Surrogate-model predictions for materials that may not exist (not first-principles results)

At the ML-r²SCAN with hybrid band edges level, a GaN channel with a Ta0.8Nb0.2O2.5 dielectric (remark: a learned potential made the glass; this method failed a lab check) shows a conduction band step from GaN to Ta0.8Nb0.2O2.5 of 1.06 eV.
According to ML-r²SCAN with hybrid band edges, a Si channel with a Sc0.7Ga0.3O1.5 dielectric (remark: a learned potential made the glass; this method failed a lab check) has a conduction band step from Si to Sc0.7Ga0.3O1.5 of 1.21 eV.
According to ML-r²SCAN with hybrid band edges, a 4H-SiC channel with a HfN0.19O1.71 dielectric (remark: a learned potential made the glass; this method failed a lab check) has a conduction band step from 4H-SiC to Hf1O1.71N0.19 of 0.63 eV.
According to ML-r²SCAN with hybrid band edges, a SiGe3 channel with a Ga0.8Ge0.2O1.16N0.29 dielectric (remark: a learned potential made the glass; this method failed a lab check) has a conduction band step from SiGe3 to Ga0.8Ge0.2O1.16N0.29 of 0.04 eV.
At the ML-r²SCAN with hybrid band edges level, a GaN channel with a Nb0.5Hf0.5O1.37P0.59 dielectric (remark: a learned potential made the glass; this method failed a lab check) shows a conduction band step from GaN to Nb0.5Hf0.5O1.37P0.59 of 0.66 eV.
At the ML-r²SCAN with hybrid band edges level, a monolayer MoS2 channel with a SiZrO4 dielectric (remark: a learned potential made the glass; this method failed a lab check) shows a conduction band step from MoS2 to SiZrO4 of 2.22 eV.
At the ML-r²SCAN with hybrid band edges level, an InGaAs2 channel with a Hf0.9B0.1O1.95 dielectric (remark: a learned potential made the glass; this method failed a lab check) shows a conduction band step from InGaAs2 to Hf0.9B0.1O1.95 of 2.98 eV.
At the ML-r²SCAN with hybrid band edges level, amorphous B0.6Al0.4O0.91N0.39 on 4H-SiC (remark: a learned potential made the glass; this method failed a lab check) shows a conduction band step from 4H-SiC to B0.6Al0.4O0.91N0.39 of 2.09 eV.
At the ML-r²SCAN with hybrid band edges level, a monolayer WS2 channel with a Pr2O3 dielectric (remark: a learned potential made the glass; this method failed a lab check; 4f levels left out) shows a conduction band step from WS2 to Pr2O3 of 3.18 eV.
At the ML-r²SCAN with hybrid band edges level, a GaAs channel with a Lu0.7Si0.3O1.65 dielectric (remark: a learned potential made the glass; this method failed a lab check) shows a conduction band step from GaAs to Lu0.7Si0.3O1.65 of 2.43 eV.
According to ML-r²SCAN with hybrid band edges, amorphous Ga0.9Y0.1O1.5 on GaN (remark: a learned potential made the glass; this method failed a lab check) has a conduction band step from GaN to Ga0.9Y0.1O1.5 of 0.49 eV.
According to ML-r²SCAN with hybrid band edges, a GaN channel with a PN0.45O1.82 dielectric (remark: a learned potential made the glass; this method failed a lab check) has a conduction band step from GaN to P1O1.82N0.45 of 4.44 eV.